Learned estimates of DFT results for materials that may not exist (not calculations).

ML-DFT-r2SCAN gives Zr4Ni2Pd5 [P2/m] a reflectance (550 nm) of 48.7 %.
ML-DFT-r2SCAN predicts that tetragonal Ga₂AgMgSe₄ [No. 121] has a hydrostatic bulk modulus of 54 GPa.
ML-r²SCAN+rVV10 gives C3H12NNaO8P2 [P-1] an elastic constant (C33) of 55 GPa.
ML-r²SCAN+U gives monoclinic Mn₁₉Cu₄O₃₂ [No. 8] an estimated least direct gap of 0.52 eV.